# Machine-learning estimates for materials that may not exist

Calculations on the a-Ga0.6B0.4O1.5–gallium nitride interface with ML-r2SCAN with hybrid band edges (remark: a learned potential made the glass; this method failed a lab check) yield a conduction-band edge of Ga0.6B0.4O1.5 above that of GaN of 1.63 eV. With ML-r2SCAN with hybrid band edges, we obtain for the a-Y0.7Ba0.3O1.35–gallium nitride interface (remark: a learned potential made the glass; this method failed a lab check) a conduction-band edge of Y0.7Ba0.3O1.35 above that of GaN of 1.38 eV. Calculations on the a-Hf0.7La0.3O1.85–1L-WS2 interface with ML-r2SCAN with hybrid band edges (remark: a learned potential made the glass; this method failed a lab check) yield a conduction-band edge of Hf0.7La0.3O1.85 above that of WS2 of 2.66 eV. With ML-r2SCAN with hybrid band edges, we obtain for the a-Hf0.6Si0.4O1.71N0.19–gallium nitride interface (remark: a learned potential made the glass; this method failed a lab check) a conduction-band edge of Hf0.6Si0.4O1.71N0.19 above that of GaN of 2.43 eV. With ML-r2SCAN with hybrid band edges, we obtain for the a-Sc2Ti2O7–Ga2AsP interface (remark: a learned potential made the glass; this method failed a lab check) a conduction-band edge of Sc2Ti2O7 above that of Ga2AsP of 0.63 eV. Calculations on amorphous Mg0.7Tb0.3O1.15 on 4H-SiC with ML-r2SCAN with hybrid band edges (remark: a learned potential made the glass; this method failed a lab check; 4f levels left out) yield a conduction-band edge of Mg0.7Tb0.3O1.15 above that of 4H-SiC of -0.11 eV. With ML-r2SCAN with hybrid band edges, we obtain for the a-La0.8Y0.2O1.09N0.27–gallium nitride interface (remark: a learned potential made the glass; this method failed a lab check) a conduction-band edge of La0.8Y0.2O1.09N0.27 above that of GaN of 0.83 eV. With ML-r2SCAN with hybrid band edges, we obtain for the a-Co0.8Hf0.2O1.2–gallium nitride interface (remark: a learned potential made the glass; this method failed a lab check) a conduction-band edge of Co0.8Hf0.2O1.2 above that of GaN of 1.13 eV. Calculations on the a-La0.7Ba0.3O1.35–gallium nitride interface with ML-r2SCAN with hybrid band edges (remark: a learned potential made the glass; this method failed a lab check) yield a conduction-band edge of La0.7Ba0.3O1.35 above that of GaN of 1.42 eV. With ML-r2SCAN with hybrid band edges, we obtain for the a-Mg0.8Nb0.2O1.11N0.12–germanium interface (remark: a learned potential made the glass; this method failed a lab check) a conduction-band edge of Mg0.8Nb0.2O1.11N0.12 above that of Ge of 2.15 eV. With ML-r2SCAN with hybrid band edges, we obtain for the a-Ga0.6Zn0.4O1.11N0.12–1L-WS2 interface (remark: a learned potential made the glass; this method failed a lab check) a conduction-band edge of Ga0.6Zn0.4O1.11N0.12 above that of WS2 of 0.01 eV. Calculations on the a-Hf0.5Zr0.5O1.71N0.19–gallium nitride interface with ML-r2SCAN with hybrid band edges (remark: a learned potential made the glass; this method failed a lab check) yield a conduction-band edge of Hf0.5Zr0.5O1.71N0.19 above that of GaN of 1.26 eV. Calculations on amorphous Mg2Sb2O7 on GaN with ML-r2SCAN with hybrid band edges (remark: a learned potential made the glass; this method failed a lab check) yield a conduction-band edge of Mg2Sb2O7 above that of GaN of 0.09 eV. Calculations on amorphous Si0.8In0.2O1.9 on GaAs with ML-r2SCAN with hybrid band edges (remark: a learned potential made the glass; this method failed a lab check) yield a conduction-band edge of Si0.8In0.2O1.9 above that of GaAs of 1.77 eV. With ML-r2SCAN with hybrid band edges, we obtain for the a-Sc0.6Sr0.4O0.79N0.34–silicon interface (remark: a learned potential made the glass; this method failed a lab check) a conduction-band edge of Sc0.6Sr0.4O0.79N0.34 above that of Si of 1.07 eV. With ML-r2SCAN with hybrid band edges, we obtain for the a-Al0.7Si0.3O1.2N0.3–4H-SiC interface (remark: a learned potential made the glass; this method failed a lab check) a conduction-band edge of Al0.7Si0.3O1.2N0.3 above that of 4H-SiC of 1.25 eV. With ML-r2SCAN with hybrid band edges, we obtain for amorphous Be0.6La0.4O1.2 on GaN (remark: a learned potential made the glass; this method failed a lab check) a conduction-band edge of Be0.6La0.4O1.2 above that of GaN of 2.01 eV. Calculations on amorphous Ca0.9Sc0.1O1.05 on 4H-SiC with ML-r2SCAN with hybrid band edges (remark: a learned potential made the glass; this method failed a lab check) yield a conduction-band edge of Ca0.9Sc0.1O1.05 above that of 4H-SiC of -0.51 eV. With ML-r2SCAN with hybrid band edges, we obtain for the a-CaMgS2–4H-SiC interface (remark: a learned potential made the glass; this method failed a lab check) a conduction-band edge of CaMgS2 above that of 4H-SiC of 0.11 eV. Calculations on the a-LaO1.29N0.14–gallium nitride interface with ML-r2SCAN with hybrid band edges (remark: a learned potential made the glass; this method failed a lab check) yield a conduction-band edge of La1O1.29N0.14 above that of GaN of 1.16 eV. With ML-r2SCAN with hybrid band edges, we obtain for the a-Ta0.8Y0.2O2.3–InGaAs2 interface (remark: a learned potential made the glass; this method failed a lab check) a conduction-band edge of Ta0.8Y0.2O2.3 above that of InGaAs2 of 2.21 eV. With ML-r2SCAN with hybrid band edges, we obtain for the a-B0.7Al0.3O1.29N0.14–gallium nitride interface (remark: a learned potential made the glass; this method failed a lab check) a conduction-band edge of B0.7Al0.3O1.29N0.14 above that of GaN of 4.11 eV. With ML-r2SCAN with hybrid band edges, we obtain for the a-Sr2Nd2O5–4H-SiC interface (remark: a learned potential made the glass; this method failed a lab check; 4f levels left out) a conduction-band edge of Sr2Nd2O5 above that of 4H-SiC of -0.49 eV. With ML-r2SCAN with hybrid band edges, we obtain for the a-Pr0.7Si0.3O1.2N0.3–gallium nitride interface (remark: a learned potential made the glass; this method failed a lab check; 4f levels left out) a conduction-band edge of Pr0.7Si0.3O1.2N0.3 above that of GaN of 1.69 eV.